Estimates, from a fitted model

For each compound: ML-estimated band gap [eV]; ML-estimated formation enthalpy [eV/at.]; ML-estimated point of fusion [K]; ML-estimated polycrystalline Young's modulus [gigapascals]
LaV2GdO8, 3.48 -3.15 1857 110
GaP0.47As0.53, 1.98 -0.46 1466 120
CeRuClO4, 1.24 -2.25 1310 80
Nd0.4Gd0.6ScS3 (Pnma, #62), 1.88 -2.27 1729 90
CaGeS3, 2.91 -1.25 1137 53
Sb0.95Bi0.05SeI, 1.57 -0.28 719 26
Hg3PBrO4, 2.99 -1.30 844 49
KSr2Nb3S0.2O9.8, 3.19 -3.03 1709 140
SnH5CCl2.21Br0.79N2, 3.15 -0.47 460 15
NaTi2As3O12, 3.13 -2.14 1276 110
Ba3W2N6, 1.86 -0.95 1593 90
RbHgBr3, 3.02 -1.19 611 22
TlSc0.9Fe0.1S2O8, 3.46 -2.01 1050 55
Cu2CdGeSe0.16S3.84, 1.95 -0.52 1223 75
TlMoClO4 (P4/nmm), 2.89 -1.50 930 38
Cu2GeSe2.12S0.88, 1.13 -0.32 975 70
TaCl2, 1.44 -1.27 1060 47
Ag0.3Cs1.7O, 1.98 -1.16 838 23
Si4PbS3, 1.18 -0.40 1066 55
ZrBr4, 3.69 -1.58 593 16
RbZnBr3, 4.93 -1.55 646 17
GdN(PO4)2, 4.75 -2.37 1042 65
GdSbO2Br2, 3.21 -2.20 1064 55
TlGdSe2, 1.61 -1.51 1531 56